Properties predicted by machine learning for real and hypothetical materials (not simulated directly):

Crystal & Symmetry & Theory & Longitudinal acoustic velocity [km/s] \\
\hline
Ga$_6$Sn$_3$Sb$_2$Se & P2 & ML-r²SCAN+rVV10 & 4.02 \\